ML estimates for known or invented materials (not calculations).

We ran ML-r2SCAN+U on BiTiO3 (space group R3, no. 146) (for T = 300 K) and found that its κ_lat without phonon-isotope scattering is 2.93 W m⁻¹ K⁻¹.